Rough figures, taken from calculations and perturbed at random

With approximate HSE06, we obtain for the first-neighbour pair formed by a single Cu interstitial and substitutional Y on the Hf site in monoclinic HfO2 a binding energy (positive if they attract) (Y_Hf(-1) + Cu_i(+2) → Y_Hf–Cu_i(+1)) of 0.81 eV.